CaAl2P3 in Cc, #9, fluorine in an interstitial position
functional: ML-r2SCAN, against HSE06's band edges
distance of the deepest charge transition level from the closer band edge: 0.49 eV

CdTe in P63mc, interstitial B
functional: ML-r2SCAN, against HSE06's band edges
distance of the deepest charge transition level from the closer band edge: 0.6 eV

Pb2Ti3O8 in C2/m, #12, sodium dopant on a lead site
functional: ML-r2SCAN+rVV10, against HSE06's band edges
distance of the deepest charge transition level from the closer band edge: 0.33 eV

Ba3SrTi4O12 in I4mm, #107, indium dopant on a titanium site
functional: ML-r2SCAN, against HSE06's band edges
distance of the deepest charge transition level from the closer band edge: 0.30 eV

ErVO4 in I41/a, interstitial Cu
functional: ML-r2SCAN, against HSE06's band edges
remark: 4f levels left out
distance of the deepest charge transition level from the closer band edge: 1.9 eV

Sc2S3 in Pnma, #62, sulfur interstitial
functional: ML-r2SCAN+rVV10, against HSE06's band edges
distance of the deepest charge transition level from the closer band edge: 0.5 eV

RbKPbSnBr2Cl4 in P21/m, #11, sulfur dopant on a chlorine site
functional: ML-r2SCAN+rVV10, against HSE06's band edges
distance of the deepest charge transition level from the closer band edge: 0.7 eV

Mg3HgSe4 in P-43m, #215, lithium dopant on a magnesium site
functional: ML-r2SCAN+rVV10, against HSE06's band edges
distance of the deepest charge transition level from the closer band edge: 0.6 eV

CdP2 in P43212, #96, hydrogen in an interstitial position
functional: ML-r2SCAN, against HSE06's band edges
distance of the deepest charge transition level from the closer band edge: 0.8 eV

GaB3As4 in I-42m, interstitial Na
functional: ML-r2SCAN+rVV10, against HSE06's band edges
distance of the deepest charge transition level from the closer band edge: 0.22 eV

Na3PSe4 in I-43m, #217, arsenic dopant on a selenium site
functional: ML-r2SCAN+rVV10, against HSE06's band edges
distance of the deepest charge transition level from the closer band edge: 0.9 eV

GaAl3N4 in Pm, Fe on Al's site
functional: ML-r2SCAN, against HSE06's band edges
distance of the deepest charge transition level from the closer band edge: 1.5 eV

Li2SrSnS4 in I-42m, #121, hydrogen in an interstitial position
functional: ML-r2SCAN, against HSE06's band edges
distance of the deepest charge transition level from the closer band edge: 1.3 eV

BiSbS in Pca21, #29, sulfur vacancy
functional: ML-r2SCAN, against HSE06's band edges
distance of the deepest charge transition level from the closer band edge: 0.26 eV

AlBO3 in C2/c, interstitial Li
functional: ML-r2SCAN+rVV10, against HSE06's band edges
distance of the deepest charge transition level from the closer band edge: 1.4 eV

Zn2SnS8 in P21, #4, silver dopant on a zinc site
functional: ML-r2SCAN, against HSE06's band edges
distance of the deepest charge transition level from the closer band edge: 0.8 eV

MgCdGe2P4 in I-4, Li on Mg's site
functional: ML-r2SCAN, against HSE06's band edges
distance of the deepest charge transition level from the closer band edge: 0.21 eV

InScN2 in Pmc21, Mg on In's site
functional: ML-r2SCAN, against HSE06's band edges
distance of the deepest charge transition level from the closer band edge: 0.44 eV

LaTaO4 in Pbcn, #60, lanthanum vacancy
functional: ML-r2SCAN, against HSE06's band edges
distance of the deepest charge transition level from the closer band edge: 1.3 eV

wurtzite-derived ZnTiN2, magnesium dopant on a titanium site
functional: ML-r2SCAN, against HSE06's band edges
distance of the deepest charge transition level from the closer band edge: 0.9 eV

Bi3(Se2O5)(SeO3)3F in P21, #4, arsenic dopant on a selenium site
functional: ML-r2SCAN, against HSE06's band edges
distance of the deepest charge transition level from the closer band edge: 1.8 eV

Ag2InGaTe2Se2 in C2, #5, hydrogen in an interstitial position
functional: ML-r2SCAN+rVV10, against HSE06's band edges
distance of the deepest charge transition level from the closer band edge: 0.26 eV

ZnBe4O5 in I-4, #82, fluorine in an interstitial position
functional: ML-r2SCAN, against HSE06's band edges
distance of the deepest charge transition level from the closer band edge: 2.6 eV

Ag2CdSnSeS3 in Cm, #8, palladium dopant on a silver site
functional: ML-r2SCAN+rVV10, against HSE06's band edges
distance of the deepest charge transition level from the closer band edge: 0.36 eV